{"compound": "BeTe", "space_group": "F-43m", "system": "neutral Be vacancy, Be-rich", "method": "ML-r2SCAN meta-GGA", "ΔEf [eV]": 2.55}
{"compound": "Zr2W3Si4", "space_group": "Pnma, orthorhombic", "system": "Vac_W^{×}, in the tungsten-rich limit", "method": "ML-r2SCAN meta-GGA", "ΔEf [eV]": 0.88}